| Crystal | Symmetry | Functional | Result |
|---|---|---|---|
| ZrTa14Cr | Cmmm | ML-DFT (r2SCAN) | formation energy E_f calculated with spin–orbit coupling (SOC) 0.04 eV/atom |
| Mn5Fe3Si16 | P4/mmm | ML-DFT (r2SCAN) | absorptive part ε2 of the interband dielectric function averaged from 800 to 2500 nm 12.3 |